Crystal  Symmetry  Method  vib. free energy (200 K) [meV atom⁻¹]
Ga1 Na1 S2  #33  ML-r2SCAN  18
Ba2 S5 Zn1 Zr1  #36  ML-r2SCAN+rVV10  9
Ca2 O8 Rh3  #2  ML-r2SCAN+U  58
Gd1 O16 Sc3 Si2 Sr6  #140  ML-r2SCAN+U  51